Estimates, from a fitted model

# ML-estimated band gap E_g [electron-volts]; ML-estimated high-frequency dielectric constant; ML-estimated formation enthalpy [eV atom⁻¹]; ML-estimated compression modulus [GPa]
Sr2NbP0.06N0.94O3: 1.89 5.5 -2.72 120
Ba0.3Ca0.7GeF6 (R-3): 8.72 1.97 -3.35 16
VFeSe2O8: 2.05 4.82 -1.48 51
Na4Al4Ge19: 0.77 15.2 -0.09 50
ZrCd9Te3S8: 1.91 6.1 -0.77 47
MgZn2N2 (P-3m1): 1.91 6.4 -0.43 140
NaLiMgS2: 4.22 3.79 -1.54 43
Cs2Ti0.15Sn0.85Br6 (Fm-3m): 2.29 3.36 -1.50 11
Cu2ZnSn0.22Ge0.78Se4: 1.26 9.0 -0.46 65
Al0.4Ga0.6Se: 2.27 6.7 -0.95 31
CsV(CuS2)2: 1.49 5.5 -0.90 29
BiAl3(LaO3)4: 3.99 4.87 -3.35 160
Sr(GaSe2)2: 2.93 5.7 -1.23 35
KTa3O8: 4.08 4.00 -3.00 110
Pt0.97S1.88O0.12: 0.94 14.2 -0.35 50
NaH0.05F0.95: 10.69 1.71 -2.91 46